compound, symmetry, case, functional, surface energy per unit area [J m-2]
Hf₁₆Cu₆C₂S₅, "P4/m, no. 83", (100) slab, ML-r²SCAN, 1.7
NaYMgWO₆, "Pc, no. 7", (100) slab, ML-r²SCAN, 1.3
FrRb₃S₂, "P4̄m2, no. 115", (001) slab, ML-r2SCAN+rVV10, 0.3
Ca₅As₃H, "P6₃/mcm, no. 193", (101̄2) slab, ML-r2SCAN+rVV10, 0.9
CaAl₂Zn₄Ag₄, "Cm, no. 8", (010) slab, ML-r²SCAN, 1.0
CsInSn₄Mo₂O₁₅, "P2₁, no. 4", (112) slab, ML-r²SCAN, 0.8
Ge₁₉S₈, "R3c, no. 161", (011̄2) slab, ML-r²SCAN, 0.7
Nb₆SnN₂, "P3̄1m, no. 162", (112̄2) slab, ML-r²SCAN, 2.1
Pd₁₁Ni₆, "Amm2, no. 38", (102) slab, ML-GGA-PBEsol, 1.9
YbIn₂S₄, "Cccm, no. 66", (001) slab, ML-r²SCAN, 0.4
Sr₃VO₅, "Pnma, no. 62", (010) slab, ML-r2SCAN+U, 0.8
Ti₂BN, "P4/mmm, no. 123", (001) slab, ML-r²SCAN, 1.7
SePbBi₃Te₃, "Pm3̄m, no. 221", (111) slab, ML-r2SCAN+rVV10, 0.3
LiCa₃La₃Cd₆As₆S₅, "P3m1, no. 156", (011̄8) slab, ML-r²SCAN, 0.6
ZrMnAl, "Imma, no. 74", (211) slab, ML-r²SCAN, 1.8
Ti₃TcRh₂, "P4/mmm, no. 123", (110) slab, ML-r²SCAN, 2.3
Cu2SnSb2, P63/mmc, (10-12) surface, ML-r²SCAN, 0.5
VRuSbTeS₂, "P2₁, no. 4", (100) slab, ML-r2SCAN+rVV10, 0.7
TiTa3C4, P-3m1, (0001) surface, ML-r²SCAN, 3.5
Y₂OS₂, "P4/nmm, no. 129", (100) slab, ML-r2SCAN+rVV10, 1.0
Zn₂SiS₄, "C222₁, no. 20", (110) slab, ML-r2SCAN+rVV10, 0.6
La₂GeTe₇, "P6₃mc, no. 186", (101̄0) slab, ML-DFT-LDA, 0.3
Rh₂CO, "I4₁/amd, no. 141", (001) slab, ML-r²SCAN, 0.9
Zr₄IrSi₄, "Amm2, no. 38", (017) slab, ML-r²SCAN, 1.9